# Surrogate-model predictions for materials that may not exist

ML-r²SCAN run on a-ZrO2–SiO2–Y2O3 (80.6 mol% ZrO2, 17.3 mol% SiO2, 2 mol% Y2O3) (remark: a learned potential made the glass) finished: static dielectric constant = 19.4
ML-r²SCAN run on RhMn2S4 (015) surface (Imma, No. 74) finished: surface energy = 0.75 J/m2
ML-DD-RSH-CAM run on scandium vanadate (Pnc2, No. 30), vanadium self-interstitial (remark: further charges may be stable) finished: transition level above valence band (0/-1) = 3.32 eV
ML-HSE run on IrCa2P2 (C2/m, No. 12) finished: estimated band gap = 0.00 eV
ML-r²SCAN+rVV10 run on amorphous Sr38Ta32Zr30 oxide (remark: a learned potential made the glass) finished: Young's modulus = 82 GPa
ML-r²SCAN run on MoYN2 (110) surface (Pnma, No. 62) finished: work function = 3.55 eV
ML-HSEsol run on VTlCsS3 (P-1, No. 2) finished: static permittivity = 11.1
ML-HSE run on SrNiC2 (Amm2), (100) surface, from the bulk band edges finished: ionization energy = 2.16 eV
ML-HSE run on GaNa3K6Sb4 (P63/mmc, No. 194), La replacing Na (remark: further charges may be stable) finished: transition level above valence band (+1/0) = 1.24 eV
ML-r²SCAN with HSE06 band edges run on AlGaAs2(110)–YGa2 interface (remark: this method failed a lab check) finished: electron barrier = 0.78 eV
ML-r²SCAN run on InPd2Yb2 (P4/mbm, No. 127) finished: plasma frequency = 3.12 eV
ML-r²SCAN run on RhIr3Cu3Zn2La3 (Immm, No. 71) finished: energy of formation = -0.49 eV/atom
ML-r²SCAN+rVV10 run on monolayer HfSe2 on RuAl(110) finished: unrelaxed work of separation = 1.21 J/m²
ML-r²SCAN run on V3BiO6 (101) surface (C2/m, No. 12) finished: surface energy = 0.74 J/m2
ML-r²SCAN run on Hf3Co6Si2 (Im-3m) finished: estimated band gap = 0.00 eV
ML-HSE06 + SOC run on ZnMgS (12.5% Zn)/InAsP (62.5% P) heterostructure (substrate: InP(001)) (remark: this method failed a lab check) finished: electron barrier from the first layer into the second = -1.00 eV
ML-r²SCAN run on Pt2Mg2CaSr (001) surface (Pnma, No. 62) finished: adsorption energy of OH by r2SCAN = -2.06 eV
ML-r²SCAN+rVV10 run on BaSi2O5(100) on NiAs2(0001) [P-3m1] (remark: this method failed a lab check) finished: work of separation = 0.29 J/m²
ML-HSE run on InSrAs (C2/c, No. 15) finished: estimated band gap = 0.00 eV
ML-r²SCAN run on crystalline Ta3HfN4 electrode on SiO2 (remark: a learned potential made the glass) finished: unrelaxed work of separation = 0.54 J/m²
ML-r²SCAN run on Hf2TiSrO7 (Cmcm, No. 63), neutral Hf-site vacancy, under hafnium-rich conditions finished: defect formation energy = 15.69 eV
ML-HSE06 + SOC run on AlN/In0.3125Al0.6875N on Mg0.0625Zn0.9375O(0001) (remark: this method failed a lab check) finished: hole barrier from the first layer into the second = -0.33 eV
ML-r²SCAN run on V2HfN (20-21) surface (P63/mmc, No. 194) finished: surface energy = 2.32 J/m2
ML-r²SCAN run on AlN(000-1)–AuGa interface finished: interface energy = 1.60 J/m²
ML-r²SCAN run on Co3Pt4Sb (Cm) finished: plasma frequency = 4.10 eV
ML-r²SCAN run on Y6P5S (C2/m) finished: estimated band gap = 0.00 eV
ML-r²SCAN run on Tl2Nb3YB2O14 (R-3m, No. 166) finished: shear modulus = 68 GPa
ML-r²SCAN run on Mn3Co3CuSb3Rh2 (112) surface (I4mm, No. 107) finished: adsorption energy of O by r2SCAN = -0.30 eV
ML-r²SCAN+U run on ZnMn2(PO4)2·2H2O (P1, No. 1) finished: mean electron mass = 3.0 m_e
ML-HSE06 + SOC run on In0.9375Al0.0625As0.5P0.5/In0.75Ga0.25As0.5P0.5 heterostructure (substrate: GaSb(001)) (remark: this method failed a lab check) finished: electron barrier from the first layer into the second = -0.06 eV
ML-HSE run on a-Ge13As10Te31Se46 (at.%) (remark: a learned potential made the glass) finished: estimated gap without tail states = 1.80 eV
ML-r²SCAN run on lanthanum fluorosulfide (R-3m, No. 166) finished: mean electron mass = 0.85 m_e